Machine-learning estimates, not calculations

La<sub>2</sub>Pd<sub>2</sub>O<sub>5</sub>(100) [P4<sub>2</sub>/m]/SnSe<sub>2</sub>(0001) [P-3m1]; ML-estimated r2SCAN+rVV10; work of separation: 0.45 J m-2